# Neural-network predictions for known or invented materials (not simulated directly)

ML-r2SCAN+rVV10 predicts that BaY5Te6 [C2/m] has a lowest volume plasmon energy Ep of 12.2 eV. ML-DFT-r2SCAN gives Y4ScPt5 [P4/mmm] a lowest volume plasmon energy Ep of 11.6 eV. ML-DFT-r2SCAN predicts that ScMgRhAu [Pm] has a lowest volume plasmon energy Ep of 11.7 eV. ML-DFT-r2SCAN gives TiCoIn [Pmm2] a lowest volume plasmon energy Ep of 14.2 eV. ML-DFT-r2SCAN gives Y4Pd15Sn [P4/mmm] a lowest volume plasmon energy Ep of 9.5 eV. ML-DFT-r2SCAN predicts that ZrPd6Pt [P4/mmm] has a lowest volume plasmon energy Ep of 9.5 eV. ML-DFT-r2SCAN predicts that Ni6GeSe2 [P21/m] has a lowest volume plasmon energy Ep of 19.5 eV. ML-DFT-r2SCAN predicts that SrCo4SbSn2 [P4/mmm] has a lowest volume plasmon energy Ep of 14.6 eV. ML-DFT-r2SCAN predicts that Ag3ZnGa6 [P3m1] has a lowest volume plasmon energy Ep of 12.5 eV. ML-DFT-r2SCAN predicts that Ba2Au4Pt3Al [P-4m2] has a lowest volume plasmon energy Ep of 10.3 eV. ML-DFT-r2SCAN predicts that Ca6Sc2Ni3Pd3 [P2/c] has a lowest volume plasmon energy Ep of 9.9 eV. ML-DFT-r2SCAN predicts that Ti3Au [Pmmn] has a lowest volume plasmon energy Ep of 13.9 eV. ML-DFT-r2SCAN predicts that La2Al4PdSn [Amm2] has a lowest volume plasmon energy Ep of 13.2 eV. ML-DFT-r2SCAN gives Mo4C2SbTe [P-6m2] a lowest volume plasmon energy Ep of 20.9 eV. ML-DFT-r2SCAN predicts that Zr15ScAl10NiIr [I4/mmm] has a lowest volume plasmon energy Ep of 16.1 eV. ML-DFT-r2SCAN gives La3Zn3Fe2Ag2Pd9 [P4/mmm] a lowest volume plasmon energy Ep of 10.5 eV. ML-DFT-r2SCAN gives Hf4Cu3Ir [I4/mmm] a lowest volume plasmon energy Ep of 14.9 eV. ML-DFT-r2SCAN gives Ca2RhPtC [P4/mmm] a lowest volume plasmon energy Ep of 9.7 eV. ML-DFT-r2SCAN gives DyFeH [Pmma] a lowest volume plasmon energy Ep of 14.6 eV. ML-DFT-r2SCAN gives Ni2Mn5Pt [I4/mmm] a lowest volume plasmon energy Ep of 13.8 eV. ML-DFT-r2SCAN gives Mg2Cu3Sb [P63/mmc] a lowest volume plasmon energy Ep of 14.6 eV. ML-r2SCAN+rVV10 predicts that CaHf5Te6 [C2/m] has a lowest volume plasmon energy Ep of 18.1 eV. ML-DFT-r2SCAN predicts that ordered SnMnGa0.5Al1.5 [Cm] has a lowest volume plasmon energy Ep of 15.6 eV. ML-DFT-r2SCAN predicts that La6Ge3Ir6Pd [Pnnm] has a lowest volume plasmon energy Ep of 13.0 eV.